compound & theory & remark & threshold voltage shift ΔV$_{th}$ [V] \\
\hline
a-SiO$_2$/a-HfO$_2$ interface with C–Ca oxide interlayer (cation ratio 50:50) & ML-r2SCAN & a learned potential made the glass; this method failed a lab check; the HfO2 is largely crystalline & -0.766 \\
amorphous SiO2/HfO2 with an oxide layer of 50% Be and 50% Th & ML-r2SCAN & a learned potential made the glass; this method failed a lab check; the HfO2 is largely crystalline & -0.206 \\
a-SiO$_2$/a-HfO$_2$ interface with Rb–Pm oxide interlayer (cation ratio 75:25) & ML-r2SCAN & a learned potential made the glass; this method failed a lab check; the HfO2 is largely crystalline & -1.758 \\
amorphous SiO$_2$/HfO$_2$ stack with a layer of holmium oxide & ML-r2SCAN & a learned potential made the glass; this method failed a lab check; the HfO2 is largely crystalline & -0.340 \\
amorphous SiO2/HfO2 with an oxide layer of 75% Ta and 25% W & ML-r2SCAN & a learned potential made the glass; this method failed a lab check; the HfO2 is largely crystalline & -0.226 \\
a-SiO$_2$/cerium oxide/a-HfO$_2$ heterostructure with an interlayer cation sheet density of 10.9×10¹⁴ cm⁻² & ML-r2SCAN & a learned potential made the glass; this method failed a lab check; the HfO2 is largely crystalline & -0.486 \\
amorphous SiO2/HfO2 with an oxide layer of 75% Zr and 25% Dy & ML-r2SCAN & a learned potential made the glass; this method failed a lab check; the HfO2 is largely crystalline & -0.156 \\
a-SiO$_2$/a-HfO$_2$ interface with Ho–Yb oxide interlayer (cation ratio 50:50) & ML-r2SCAN & a learned potential made the glass; this method failed a lab check; the HfO2 is largely crystalline & -0.318 \\
amorphous SiO$_2$–HfO$_2$ dielectric stack whose Ca–Gd–O interlayer contains 3.6×10¹⁴ cations per square centimetre (50% Ca and 50% Gd) & ML-r2SCAN & a learned potential made the glass; this method failed a lab check; the HfO2 is largely crystalline & -0.694 \\
a-SiO$_2$/a-HfO$_2$ interface with Y–Li oxide interlayer (cation ratio 75:25) & ML-r2SCAN & a learned potential made the glass; this method failed a lab check; the HfO2 is largely crystalline & -0.562 \\
a-SiO$_2$/a-HfO$_2$ interface with Gd–Yb oxide interlayer (cation ratio 50:50) & ML-r2SCAN & a learned potential made the glass; this method failed a lab check; the HfO2 is largely crystalline & -0.374 \\
a-SiO$_2$/a-HfO$_2$ interface with Eu–In oxide interlayer (cation ratio 75:25) & ML-r2SCAN & a learned potential made the glass; this method failed a lab check; the HfO2 is largely crystalline & -0.361 \\
a-SiO$_2$/a-HfO$_2$ interface with Ra–Sn oxide interlayer (cation ratio 50:50) & ML-r2SCAN & a learned potential made the glass; this method failed a lab check; the HfO2 is largely crystalline & -0.751 \\
amorphous SiO2/HfO2 with an oxide layer of 50% La and 50% Ra & ML-r2SCAN & a learned potential made the glass; this method failed a lab check; the HfO2 is largely crystalline & -0.917 \\
a-SiO$_2$/a-HfO$_2$ interface with Ti–Mg oxide interlayer (cation ratio 75:25) & ML-r2SCAN & a learned potential made the glass; this method failed a lab check; the HfO2 is largely crystalline & -0.132 \\
a-SiO$_2$/tantalum oxide/a-HfO$_2$ heterostructure with an interlayer cation sheet density of 10.9×10¹⁴ cm⁻² & ML-r2SCAN & a learned potential made the glass; this method failed a lab check; the HfO2 is largely crystalline & -0.220 \\